Machine-learning estimates, not calculations

crystal; symmetry; case; functional; result
GaSb-I; -; defect pair of a substitutional Si impurity at the Ga site and a substitutional Re impurity at the Ga site (Si_Ga–Re_Ga); surrogate HSE06; binding energy (positive if they attract) (Re_Ga(-1) + Si_Ga(+1) → Re_Ga–Si_Ga(0)) 0.26 eV
Si-I; -; defect pair of a substitutional Bi impurity and a substitutional Ag impurity (Bi_Si–Ag_Si); ML-HSE06; binding energy (positive if they attract) (Fermi level at the valence band's top) 0.22 eV
zinc-blende Si0.5Ge0.5; -; defect pair of a substitutional Se impurity at the Si site and a substitutional Se impurity at the Si site (Se_Si–Se_Si), compositionally ordered alloy; ML-predicted HSE06; binding energy (positive if they attract) (Se_Si(0) + Se_Si(+1) → Se_Si–Se_Si(+1)) 0.38 eV
argutite (GeO2); -; defect pair of H at an interstitial site and a substitutional Y impurity at the Ge site (H_i–Y_Ge); ML-HSE06; binding energy (positive if they attract) (Y_Ge(0) + H_i(+1) → Y_Ge–H_i(+1)) 0.52 eV
α-Al2O3; R-3c; defect pair of K at an interstitial site and a substitutional Zr impurity at the Al site (K_i–Zr_Al); estimated HSE06; binding energy (positive if they attract) (Zr_Al(-1) + K_i(+1) → Zr_Al–K_i(0)) 1.2 eV
bixbyite Sc2O3; -; defect pair of a substitutional W impurity at the Sc site and a substitutional Cl impurity at the O site (W_Sc–Cl_O); ML-HSE06; binding energy (positive if they attract) (Fermi level at mid-gap) -0.09 eV
beta-Si3N4; -; defect pair of a substitutional O impurity at the N site and a substitutional K impurity at the Si site (O_N–K_Si); surrogate HSE06; binding energy (positive if they attract) (K_Si(-2) + O_N(+1) → K_Si–O_N(-1)) 3.2 eV
tetragonal SnO; -; defect pair of a substitutional B impurity at the Sn site and a substitutional Al impurity at the Sn site (B_Sn–Al_Sn); estimated HSE06; binding energy (positive if they attract) (Al_Sn(0) + B_Sn(+1) → Al_Sn–B_Sn(+1)) 0.29 eV
baddeleyite-type HfO2; -; defect pair of Cr at an interstitial site and a substitutional Si impurity at the Hf site (Cr_i–Si_Hf); ML-predicted HSE06; binding energy (positive if they attract) (Si_Hf(0) + Cr_i(+4) → Si_Hf–Cr_i(+4)) 1.79 eV
quartz (SiO2); P3221; defect pair of a substitutional F impurity at the O site and a substitutional As impurity at the O site (F_O–As_O); ML-estimated HSE06; binding energy (positive if they attract) (As_O(+1) + F_O(+1) → As_O–F_O(+2)) -0.22 eV
zinc-blende GaP; F-43m; defect pair of H at an interstitial site and Be at an interstitial site (H_i–Be_i); ML-predicted HSE06; binding energy (positive if they attract) (Be_i(0) + H_i(-1) → Be_i–H_i(-1)) 0.77 eV
4H-SiC; -; defect pair of a substitutional Ba impurity at the C site and a substitutional Al impurity at the Si site (Ba_C–Al_Si); estimated HSE06; binding energy (positive if they attract) (Al_Si(0) + Ba_C(+2) + h⁺ → Al_Si–Ba_C(+3)) 1.54 eV
wurtzite AlN; P63mc; defect pair of a substitutional Zr impurity at the Al site and a substitutional Sc impurity at the Al site (Zr_Al–Sc_Al); ML-HSE06; binding energy (positive if they attract) (Fermi level at the valence band's top) 0.01 eV
cubic BAs; -; defect pair of Cu at an interstitial site and a substitutional P impurity at the B site (Cu_i–P_B); ML-HSE06; binding energy (positive if they attract) (Fermi level at mid-gap) 0.33 eV
wurtzite GaN; P63mc; defect pair of Ni at an interstitial site and F at an interstitial site (Ni_i–F_i); ML-estimated HSE06; binding energy (positive if they attract) (F_i(-1) + Ni_i(+1) → F_i–Ni_i(0)) 0.91 eV
monoclinic ZrO2; P21/c; In on Zr's site next to P on O's site; ML-estimated HSE06; binding energy (positive if they attract) (In_Zr(-1) + P_O(+7) → In_Zr–P_O(+6)) 1.9 eV
diamond-cubic Ge; -; defect pair of a substitutional La impurity and a substitutional Bi impurity (La_Ge–Bi_Ge); ML-estimated HSE06; binding energy (positive if they attract) (between neutral defects) 1.02 eV
bixbyite Y2O3; -; defect pair of a substitutional N impurity at the O site and a substitutional N impurity at the O site (N_O–N_O); surrogate HSE06; binding energy (positive if they attract) (between neutral defects) 0.96 eV
bromellite (BeO); -; defect pair of Ni at an interstitial site and a substitutional W impurity at the Be site (Ni_i–W_Be); ML-HSE06; binding energy (positive if they attract) (W_Be(+2) + Ni_i(+1) → W_Be–Ni_i(+3)) -1.4 eV
anatase TiO2; I41/amd; Te on O's site next to Zn on Ti's site; ML-predicted HSE06; binding energy (positive if they attract) (between neutral defects) 3.03 eV
bixbyite In2O3; -; defect pair of a substitutional Te impurity at the O site and a substitutional Mg impurity at the In site (Te_O–Mg_In); surrogate HSE06; binding energy (positive if they attract) (Mg_In(-1) + Te_O(0) → Mg_In–Te_O(-1)) 0.44 eV
zinc-blende AlAs; F-43m; defect pair of a substitutional Ta impurity at the Al site and a substitutional Cu impurity at the Al site (Ta_Al–Cu_Al); ML-predicted HSE06; binding energy (positive if they attract) (Cu_Al(-2) + Ta_Al(+2) → Cu_Al–Ta_Al(0)) 1.35 eV
rhombohedral LaAlO3; -; defect pair of F at an interstitial site and a substitutional Mg impurity at the La site (F_i–Mg_La); estimated HSE06; binding energy (positive if they attract) (Fermi level at the conduction band's bottom) 0.19 eV
rutile SnO2; P42/mnm; Lu on Sn's site next to Mg on Sn's site; ML-HSE06; binding energy (positive if they attract) (Lu_Sn(0) + Mg_Sn(0) → Lu_Sn–Mg_Sn(0)) 1.41 eV
monoclinic Ga2O3; -; defect pair of a substitutional Zr impurity at the Ga site and a substitutional Ag impurity at the Ga site (Zr_Ga–Ag_Ga); ML-estimated HSE06; binding energy (positive if they attract) (Ag_Ga(0) + Zr_Ga(+1) → Ag_Ga–Zr_Ga(+1)) 0.17 eV
periclase (MgO); -; defect pair of H at an interstitial site and a substitutional Ca impurity at the Mg site (H_i–Ca_Mg); ML-predicted HSE06; binding energy (positive if they attract) (Fermi level at the conduction band's bottom) 0.29 eV
InGaZnO4; P2/m; N on O's site next to Zr on Zn's site, an ordered alloy; ML-estimated HSE06; binding energy (positive if they attract) (N_O(-1) + Zr_Zn(+2) → N_O–Zr_Zn(+1)) 1.13 eV
CaF2; Fm-3m; B on Ca's site next to Be on Ca's site; ML-predicted HSE06; binding energy (positive if they attract) (B_Ca(-1) + Be_Ca(-2) → B_Ca–Be_Ca(-3)) 1.2 eV
2H-WSe2; P63/mmc; defect pair of Mn at an interstitial site and Co at an interstitial site (Mn_i–Co_i); ML-HSE06; binding energy (positive if they attract) (Fermi level at mid-gap) -0.26 eV
cubic diamond (C); -; defect pair of Ni at an interstitial site and a substitutional Ge impurity (Ni_i–Ge_C); ML-predicted HSE06; binding energy (positive if they attract) (Fermi level at the valence band's top) 0.11 eV
Si2N2O; Cmc21; Ga on Si's site next to Ti on Si's site; ML-HSE06; binding energy (positive if they attract) (Ga_Si(-1) + Ti_Si(-1) → Ga_Si–Ti_Si(-2)) -0.72 eV
tungstenite (WS2); P63/mmc; defect pair of a substitutional Te impurity at the S site and a substitutional O impurity at the S site (Te_S–O_S); surrogate HSE06; binding energy (positive if they attract) (Fermi level at the valence band's top) 0.15 eV